Estimates for ideal, clean interfaces

Fd-3m LuRh2(111) on F-43m BeSe(110) was studied in surrogate r2SCAN+rVV10 (remark: this method failed a lab check: work of separation), where its work of separation equals 1.59 J/m². Within surrogate r2SCAN+rVV10, P63/mmc Lu(0001) on top of Pm-3m LaPd3(100) is found to have a work of separation of 4.34 J/m². Pm-3m LaZn(110) on top of R-3c Fe2O3(01-12) was studied in surrogate r2SCAN+rVV10 (remark: this method failed a lab check: work of separation), where its work of separation equals 2.4 J/m². P63/mmc NiSb(10-10) on Fd-3m Si(100) was studied in surrogate r2SCAN+rVV10 (remark: this method failed a lab check: work of separation), where its work of separation equals 1.81 J/m². P4/mmm FePd(101) on Pnma LaGaO3(110) was studied in surrogate r2SCAN+rVV10 (remark: this method failed a lab check: work of separation), where its work of separation equals 1.21 J/m². Within surrogate r2SCAN+rVV10, a Pt(001)/rock salt-structured SrO(110) stack (remark: this method failed a lab check: a work of adhesion's change between two substrates) is found to have a work of separation of 1.71 J/m². Ima2 Ba2In2O5(100) on top of Fm-3m PbS(110) was studied in surrogate r2SCAN+rVV10, where its work of separation equals 1.86 J/m². Within surrogate r2SCAN+rVV10, R-3 CaPtF6(01-12) on top of Pm-3m CsCl(110) is found to have a work of separation of 0.42 J/m². Within surrogate r2SCAN+rVV10, F-43m AlAs(110) on I41/amd CaCrO4(101) is found to have a work of separation of 1 J/m². Within surrogate r2SCAN+rVV10, P6/mmm YbSi2(10-11) on top of Fm-3m Au(111) is found to have a work of separation of 2.11 J/m². I41/amd Sn(100) on Pn-3m Cu2O(110) was studied in surrogate r2SCAN+rVV10 (remark: this method failed a lab check: work of separation), where its work of separation equals 1.58 J/m². Within surrogate r2SCAN+rVV10, P42/mnm IrO2(101) on top of P4/nmm BaHBr(001) (remark: this method failed a lab check: work of separation) is found to have a work of separation of 1.12 J/m². Within surrogate r2SCAN+rVV10, Pmna PdP2O6(010) on Fm-3m GeTe(100) is found to have a work of separation of 0.58 J/m². Within surrogate r2SCAN+rVV10, Fm-3m ScS(100) on top of Fm-3m AcH2(111) is found to have a work of separation of 0.98 J/m². P63/mmc RhTe(10-10) on top of Fddd Sc2Te3(001) was studied in surrogate r2SCAN+rVV10 (remark: this method failed a lab check: work of separation), where its work of separation equals 1.06 J/m². P42/mnm CoGa3(100) on top of Fm-3m CeO2(111) was studied in surrogate r2SCAN+rVV10 (remark: this method failed a lab check: work of separation), where its work of separation equals 1.28 J/m².